Properties predicted by machine learning for materials that may not exist:

At the ML-HSE06 level, GaGeSbS (P3m1) shows an electronic part of the relative permittivity (ε<sub>el</sub>) of 10. According to ML-HSE06, monoclinic Ba<sub>3</sub>Sb<sub>2</sub>Se<sub>7</sub> (No. 15) has an electronic part of the relative permittivity (ε<sub>el</sub>) of 6.6. According to ML-r²SCAN, orthorhombic lithium cadmium indium telluride (LiCd<sub>2</sub>InTe<sub>4</sub>) (No. 31) has an electronic part of the relative permittivity (ε<sub>el</sub>) of 6.8. According to ML-r²SCAN, tetragonal YScGe<sub>6</sub>N<sub>10</sub> (No. 124) has an electronic part of the relative permittivity at the r²SCAN level of 5.6. According to ML-r²SCAN and r²SCAN+rVV10, tetragonal sodium magnesium tin sulfide (Na<sub>2</sub>MgSnS<sub>4</sub>) (No. 82) has an electronic part of the relative permittivity (ε<sub>el</sub>) of 3.9. At the ML-r²SCANh level, monoclinic bismuth scandium oxide (BiScO<sub>4</sub>) (No. 13) shows an electronic part of the relative permittivity (ε<sub>el</sub>) of 5.0. According to ML-HSE06, orthorhombic GaSbO<sub>4</sub> (No. 65) has an electronic part of the relative permittivity (ε<sub>el</sub>) of 3.9. According to ML-HSE06, monoclinic ZnBe<sub>4</sub>PoTe<sub>4</sub> (No. 15) has an electronic part of the relative permittivity (ε<sub>el</sub>) of 7.4. At the ML-r²SCAN level, cubic ordered CaTe<sub>0.75</sub>S<sub>0.25</sub> (No. 215) shows an electronic part of the relative permittivity at the r²SCAN level of 3.8. At the ML-r²SCAN level, Y2MnSbO7 (C2/m) shows an electronic part of the relative permittivity (ε<sub>el</sub>) of 4.7. At the ML-HSE06 level, orthorhombic lutetium indium sulfide (LuInS<sub>2</sub>) (No. 66) shows an electronic part of the relative permittivity (ε<sub>el</sub>) of 8. According to ML-r²SCAN, monoclinic V<sub>2</sub>Si<sub>2</sub>Ge<sub>2</sub>O<sub>11</sub> (No. 12) has an electronic part of the relative permittivity at the r²SCAN level of 3.9. At the ML-r²SCAN level, rhombohedral magnesium scandium rhenium nitride (MgScReN<sub>4</sub>) (No. 146) shows an electronic part of the relative permittivity (ε<sub>el</sub>) of 5.5. At the ML-HSE06 level, SmTiPO6 (P312) shows an electronic part of the relative permittivity (ε<sub>el</sub>) of 3.9. At the ML-HSE06 level, triclinic magnesium indium vanadium oxide (MgInVO<sub>4</sub>) (No. 2) shows an electronic part of the relative permittivity (ε<sub>el</sub>) of 4.0. At the ML-HSE06, on the structure from r²SCAN+U+rVV10 level, orthorhombic beryllium gallium oxide (BeGa<sub>2</sub>O<sub>4</sub>) (No. 62) shows an electronic part of the relative permittivity (ε<sub>el</sub>) of 3.6. At the ML-r²SCAN level, SrY2O4 (P21) shows an electronic part of the relative permittivity (ε<sub>el</sub>) of 3.8. According to ML-HSE06, orthorhombic WO(VO<sub>4</sub>) (No. 33) has an electronic part of the relative permittivity (ε<sub>el</sub>) of 5.2. At the ML-r²SCAN level, monoclinic Ag<sub>2</sub>CdGeSe<sub>2</sub>S<sub>2</sub> (No. 14) shows an electronic part of the relative permittivity at the r²SCAN level of 7.1. At the ML-r²SCAN level, hexagonal potassium tin phosphide (KSn<sub>3</sub>P<sub>3</sub>) (No. 174) shows an electronic part of the relative permittivity at the r²SCAN level of 9. At the ML-r²SCAN and HSE06 level, triclinic Ba<sub>4</sub>Er<sub>6</sub>Pt<sub>2</sub>C<sub>3</sub>N<sub>6</sub>O<sub>14</sub> (No. 2) shows an electronic part of the relative permittivity (ε<sub>el</sub>) of 4.1. According to ML-r²SCAN+U and PBEsol+U, BaIn3FeO8 (Cm) has an electronic part of the relative permittivity (ε<sub>el</sub>) of 6.5. According to ML-HSE06, monoclinic Y<sub>2</sub>Ag<sub>2</sub>TeS<sub>3</sub> (No. 8) has an electronic part of the relative permittivity (ε<sub>el</sub>) of 7.1. According to ML-HSE06, monoclinic Ba<sub>2</sub>Co<sub>2</sub>Ge<sub>3</sub>O<sub>11</sub> (No. 6) has an electronic part of the relative permittivity (ε<sub>el</sub>) of 3.6. At the ML-HSE06 level, Na2GeS3 (P21/c) shows an electronic part of the relative permittivity (ε<sub>el</sub>) of 3.9. According to ML-r²SCAN, orthorhombic Ac<sub>4</sub>O<sub>4</sub>Se<sub>2</sub>F (No. 38) has an electronic part of the relative permittivity (ε<sub>el</sub>) of 5.3. According to ML-r²SCAN, rhombohedral Sr<sub>2</sub>CaTeO<sub>6</sub> (No. 148) has an electronic part of the relative permittivity at the r²SCAN level of 3.4. At the ML-HSE06 level, trigonal silver aluminum indium oxide (Ag<sub>2</sub>AlInO<sub>4</sub>) (No. 164) shows an electronic part of the relative permittivity (ε<sub>el</sub>) of 4.7. According to ML-r²SCAN, rhombohedral K<sub>3</sub>VO<sub>3</sub>Se (No. 160) has an electronic part of the relative permittivity (ε<sub>el</sub>) of 3.0. According to ML-PBE0, triclinic Sr<sub>4</sub>Ca<sub>2</sub>Si<sub>6</sub>O<sub>12</sub>(CN<sub>2</sub>)<sub>3</sub>N<sub>2</sub> (No. 2) has an electronic part of the relative permittivity (ε<sub>el</sub>) of 2.9. According to ML-r²SCAN and r²SCAN+rVV10, monoclinic Sb<sub>2</sub>Te<sub>3</sub> (No. 12) has an electronic part of the relative permittivity (ε<sub>el</sub>) of 28. According to ML-r²SCAN, tetragonal lithium gallium oxide (LiGaO<sub>2</sub>) (No. 141) has an electronic part of the relative permittivity (ε<sub>el</sub>) of 3.7.